{"formula": "Ru₂P on c-BN (110)", "xc": "ML-r²SCAN with HSE06 band edges", "remark": "this method failed a lab check", "n-type barrier height [eV]": 3.02}
{"formula": "Zr₅Ge₃ on AlGaSb₂ (001)", "xc": "ML-r²SCAN with HSE06 band edges", "remark": "this method failed a lab check", "n-type barrier height [eV]": 0.53}